Estimates for ideal, clean interfaces

Crystal  Functional  Remark  Ideal work of separation [J/m2]
CaO(100) (Fm-3m) on a SrMg2Bi2(0001) (P-3m1) substrate  ML-estimated r2SCAN+rVV10  -  0.8
TaTe4(110) (P4/mcc) on a HfSiO4(101) (I4_1/amd) substrate  ML-estimated r2SCAN+rVV10  this method failed a lab check: work of separation  0.5
FePt(100) (P4/mmm) on a ThRh3(100) (Pm-3m) substrate  ML-estimated r2SCAN+rVV10  -  4.8
Os(0001) on CrB-structured NbB(010)  ML-estimated r2SCAN+rVV10  this method has passed no lab check, and failed one on pairs that react  5.3
I4/mmm TaNi2(001) on P4/nmm PbClF(001)  ML-estimated r2SCAN+rVV10  this method failed a lab check: work of separation  0.7
Pbam Ru5Si3(100) on P-31m BaSb2O6(10-11)  ML-estimated r2SCAN+rVV10  this method failed a lab check: work of separation  2.1
WTe2(001) (Pmn2_1) on a MnTe(0001) (P6_3/mmc) substrate  ML-estimated r2SCAN+rVV10  this method failed a lab check: work of separation  0.3
In2Si2O7(010) (C2/m) on an YAlO3(001) (Pnma) substrate  ML-estimated r2SCAN+rVV10  -  1.8